Rough figures, taken from calculations and perturbed at random.

For the interface of β-(Al<sub>0.125</sub>Ga<sub>0.875</sub>)<sub>2</sub>O<sub>3</sub> with β-Al<sub>1.25</sub>In<sub>0.25</sub>Ga<sub>0.5</sub>O<sub>3</sub> (substrate: β-Al<sub>1.25</sub>In<sub>0.25</sub>Ga<sub>0.5</sub>O<sub>3</sub>(−201)), the approximate dielectric-dependent hybrid+SOC electron barrier from the first layer into the second is 0.1 eV.
For the electron barrier from the first layer into the second for the interface of CdMgSe (Cd content 62.5%) with ZnTe (substrate: ZnTe(001)), the approximate HSE06+SOC value is 1.1 eV.
Note on AlSb/In0.625Al0.375As0.4375Sb0.5625 on GaSb(001): electron barrier from the first layer into the second with approximate HSE06+SOC is -0.51 eV.
According to approximate HSE06+SOC, the electron barrier from the first layer into the second for the interface of In<sub>0.5</sub>Al<sub>0.5</sub>As<sub>0.875</sub>P<sub>0.125</sub> with InGaP (In content 93.75%) (substrate: InP(001)) equals about -0.1 eV.
We report the approximate HSE06+SOC electron barrier from the first layer into the second for In0.25Al0.75As0.75Sb0.25/In0.3125Al0.4375Ga0.25As on InP(001) as -0.3 eV.
The approximate HSE06+SOC result for the electron barrier from the first layer into the second of the interface of MgSe with Hg<sub>0.625</sub>Mg<sub>0.375</sub>S<sub>0.75</sub>Te<sub>0.25</sub> (substrate: InP(110)) is about -1.56 eV.
